Estimated by a model fitted to DFT

rock-salt MgO, substitutional titanium on the magnesium sublattice beside phosphorus on the magnesium site | ML-HSE06 | binding energy of the complex formed via P_Mg(+2) + Ti_Mg(+2) → P_Mg–Ti_Mg(+4): -0.86 eV
β-Si3N4, Be_Si-O_N pair | ML-predicted HSE06 | binding energy at E_F = mid-gap: 2.6 eV
diamond cubic Si, O on Si's site next to Pd on Si's site | ML-HSE06 | reaction energy gain for O_Si(0) + Pd_Si(0) → O_Si–Pd_Si(0): 1.98 eV
4H-SiC (P63mc), N on C's site next to interstitial Li | ML-estimated HSE06 | energy released by the reaction N_C(+1) + Li_i(-1) → N_C–Li_i(0): 1.18 eV
diamond (C), Cl_C substitutional defect directly beside N substituting for C | estimated HSE06 | fixed-charge binding energy for Cl_C(+1) + N_C(+1) → Cl_C–N_C(+2): 1.89 eV
α-Al2O3 (R-3c), 1NN complex of S on the O sublattice with Hf at a site normally held by Al | ML-HSE06 | energy lowering upon pairing, Hf_Al(+1) + S_O(0) → Hf_Al–S_O(+1): 0.09 eV
fluorite CaF2, C on Ca's site next to interstitial O | ML-estimated HSE06 | fixed-charge binding energy for C_Ca(+2) + O_i(0) → C_Ca–O_i(+2): 0.95 eV
bixbyite Y2O3, P substituting for Y paired with an extra, interstitial Fe atom | ML-estimated HSE06 | neutral complex dissociation energy: 1.33 eV
α-quartz SiO2, scandium substituting for silicon beside germanium replacing a silicon atom | ML-predicted HSE06 | equilibrium binding energy at the valence band's top: 0.17 eV
beta-Ga2O3 (C2/m), interstitial Co next to interstitial H | ML-estimated HSE06 | binding energy of the neutral pair: -0.01 eV
Si2N2O (Cmc21), Ga substituting for Si next to the V_N defect | ML-estimated HSE06 | complex binding energy for total charge +2: 3.03 eV
zinc-blende ZnSe, Ba on Zn's site next to interstitial Co | ML-estimated HSE06 | binding energy of the +1 complex: 0.13 eV
cubic BN, Ag occupying one B site in the first coordination shell of a single C atom replacing B | ML-estimated HSE06 | Fermi-level-dependent binding energy at mid-gap: 1.94 eV
w-AlN, interstitial Li atom and Be at a site normally held by Al side by side | ML-estimated HSE06 | fixed-charge binding energy (q = +1): 0.47 eV
monoclinic ZrO2 (P21/c), one Lu atom in place of a host Zr atom and S at a site normally held by O side by side | estimated HSE06 | charge-conserving binding energy for Lu_Zr(-1) + S_O(+6) → Lu_Zr–S_O(+5): 1.48 eV
germanium, complex of Sb replacing a Ge atom and an extra, interstitial Mn atom | ML-predicted HSE06 | binding energy for E_F pinned at the valence band's top: -0.4 eV
cuprite Cu2O, complex of the Ta-on-Cu substitution and the La_Cu substitutional defect at nearest-neighbour separation | surrogate HSE06 | binding energy associated with La_Cu(+1) + Ta_Cu(+1) → La_Cu–Ta_Cu(+2): 0.2 eV
wurtzite GaN (P63mc), La on Ga's site next to Si on Ga's site | surrogate HSE06 | neutral binding energy: 0.21 eV
Hf0.5Zr0.5O2 in hafnia's polar orthorhombic form, with Hf and Zr in alternate (001) planes, Mg_Zr substitution next to tungsten on the hafnium site | ML-HSE06 | fixed-charge binding energy (q = -2): 0.11 eV
zinc-blende GaP, complex of substitutional Sn on the Ga sublattice and Te on the P site | ML-predicted HSE06 | binding energy (positive if they attract) (between neutral defects): -0.24 eV
InGaZnO4 (P2/m), Ba on Ga's site next to N on O's site, an ordered alloy | surrogate HSE06 | binding energy for Ba_Ga(0) + N_O(+2) → Ba_Ga–N_O(+2): 2.2 eV
monoclinic HfO2, Be on Hf's site next to Be on Hf's site | ML-HSE06 | binding energy when E_F lies at the conduction band's bottom: -0.43 eV
tetragonal SrTiO3 (I4/mcm), H_i defect and P occupying one O site side by side | estimated HSE06 | binding energy (positive if they attract) (Fermi level at the host's own trapped hole's level): 0.13 eV
c-In2O3, S on the O site next to Ti at an In site | surrogate HSE06 | complex binding energy, S_O(+6) + Ti_In(+1) → S_O–Ti_In(+7): -0.92 eV
quartz-type GeO2, first-neighbour pair formed by an interstitial Na atom and one Mn atom in place of a host Ge atom | estimated HSE06 | charge-neutral pair binding energy: 2.68 eV
zinc-blende InP (F-43m), interstitial H next to a N_i interstitial | ML-predicted HSE06 | binding energy with the Fermi level at the valence band's top: 0.43 eV
rhombohedral LaAlO3 (R-3c), interstitial sodium beside a zirconium atom occupying an aluminum site | surrogate HSE06 | energy gain upon Zr_Al(+1) + Na_i(+1) → Zr_Al–Na_i(+2): -0.06 eV
SiGe, ordered as zinc blende (the real alloy is random), Bi in place of one Ge atom paired with Bi in place of one Ge atom | estimated HSE06 | pair binding energy (Bi_Ge(+1) + Bi_Ge(+1) + e⁻ → Bi_Ge–Bi_Ge(+1)): -0.22 eV
zinc-blende AlAs, nearest-neighbor pair of Mg in place of one Al atom and substitutional F on the As sublattice | estimated HSE06 | binding energy (positive if they attract) (F_As(0) + Mg_Al(-1) → F_As–Mg_Al(-1)): 1.04 eV
hexagonal La2O3, one C atom in place of a host La atom directly beside the O monovacancy | estimated HSE06 | energy released by the reaction C_La(+3) + v_O(+2) → C_La–v_O(+5): 0.16 eV